Estimates from a network trained on simulations:

With ML-r²SCAN+rVV10, we obtain for cubic MgRh2O4 (100)/cubic InP (110) (remark: this method failed a lab check) an interfacial work of separation of 2.70 J/m2.
Calculations on the Rb3ScTaNbO8 (20-1) surface (C2, No. 5) with ML-DFT-r2SCAN yield an E_surf of 0.60 J/m2.
Calculations on Al at the Ge position (AlGe) in GeO2 (Pbca, No. 61) (under the most favorable growth conditions for the defect) with ML-r²SCAN+rVV10 with HSE06 band edges (remark: further charges may be stable) yield a ΔH_f (E_F = E_VBM + E_g/2) of 0.77 eV.
Calculations on K3ClMg3 (P213) with ML-DFT-HSE06 yield an estimated E_gap of 0.00 eV.
With ML-r²SCAN+rVV10 with HSE06 band edges, we obtain for cubic BaZrO3 (100)/cubic CdS (110) a valence band discontinuity ΔE_v (positive if higher in the film) of -1.11 eV.
Calculations on the (112) surface of NaGaGe2P4 (Pc) with ML-DFT-r2SCAN yield an ionization potential of 4.88 eV.
Calculations on the In0.6875Ga0.3125As0.5625P0.4375/InxAl1−xSb (x = 0.0625) heterojunction, strained to GaSb (001) with ML-HSE06 with spin–orbit coupling (remark: this method failed a lab check) yield a conduction band discontinuity ΔE_c (positive if higher in the second layer) of 1.19 eV.
Calculations on a (11-20) slab of yttrium cobalt oxide YCoO3 (P6_3cm, No. 185) with ML-DFT-r2SCAN yield an ionization potential of 4.85 eV.
Calculations on the gadolinium vanadium oxide GdVO3 (Pc, No. 7) with ML-r²SCAN+U+rVV10 yield a bulk elastic modulus of 191 GPa.
With ML-DFT-r2SCAN, we obtain for Pa2Ag3As (P4/mbm) a plasma energy of 2.39 eV.
Calculations on Fe (110) on top of tugarinovite-type WO2 (111) with ML-r²SCAN+rVV10 (remark: this method failed a lab check) yield an interfacial work of separation of 2.52 J/m2.
With ML-DFT-r2SCAN, we obtain for Fe3Zr on amorphous Al2O3 (remark: a learned potential made the glass; this method failed a lab check) an effective work function (EWF) of 3.86 eV.
With ML-DFT-r2SCAN, we obtain for the barium platinum germanide Ba2Pt2Ge (Immm, No. 71) an estimated E_gap of 0.00 eV.
Calculations on In3Al4Sb3Te6 (F222, No. 22) with ML-DFT-HSE06 yield an estimated E_gap of 1.46 eV.
Calculations on the LaScxIn1−xO3 (x = 0.75)/BaxPb1−xTiO3 (x = 0.5) heterojunction, strained to KTaO3 (001) with an ML model of a dielectric-dependent hybrid with spin–orbit coupling (remark: this method failed a lab check) yield a conduction band discontinuity ΔE_c (positive if higher in the second layer) of -3.09 eV.
With ML-DFT-r2SCAN, we obtain for the zinc cadmium magnesium sulfide ZnCd2MgS4 (I-42m, No. 121) (evaluated at temperature T = 300 K) a lattice thermal conductivity without isotope scattering of 9.0 W/m-K.
Calculations on hexagonal GaN (0001)A covered by cubic La (100) with ML-r²SCAN+rVV10 with HSE06 band edges (remark: this method failed a lab check) yield an electron barrier height of 1.29 eV.
Calculations on a Si vacancy (Vac_Si) in TaVSiO7 (P2_13, No. 198) with ML-DD-RSH-CAM (remark: further charges may be stable) yield a trap level E_t − E_v (0/-1) of 3.34 eV.
Calculations on the (310) surface of Cs2MgAgAs (Cmcm) with ML-DFT-r2SCAN yield an E_surf of 0.23 J/m2.
With ML-r²SCAN+rVV10, we obtain for Zn3PI3 (Pm) a modulus of elasticity in shear of 16.6 GPa.
Calculations on Si0.88Ca0.12O1.23N0.43 glass with ML-r²SCAN with HSE06's shift (remark: a learned potential made the glass; this method failed a lab check) yield an estimated optical band gap E_g from the Tauc plot of 5.61 eV.
With ML-r²SCAN+rVV10, we obtain for α-HfNBr a bulk elastic modulus of 47.7 GPa.
With ML-DD-r²SCANH with spin-orbit coupling, we obtain for the radium barium gold antimonide Ra2Ba4Au3Sb3 (P-3m1, No. 164) an estimated E_gap of 0.90 eV.
With ML-r²SCAN+rVV10, we obtain for the calcium yttrium tungsten oxide Ca2YWO6 (P2_1/c, No. 14) an isotopically pure average lattice thermal conductivity at 300 K (r2SCAN, BTE) of 3.6 W/m-K.